formula	space group	case	method	remark	result
ScCu on a GaSb (001) substrate	-	-	ML-DFT (r2SCAN)	-	specific interface energy γi -0.5 J m-2
VN	P6̄m2	(112̄1) facet	ML-DFT (PBEsol)	-	γ_surf 3.6 J m-2
Rb₃SrV₁₂InO₂₃	P2₁	(001) facet	ML-DFT (r2SCAN)	-	ionization energy 2.0 eV
LaRh/a-SiO₂ stack	-	-	ML-DFT (r2SCAN)	a learned potential made the glass	W_sep (unrelaxed) 1.9 J m-2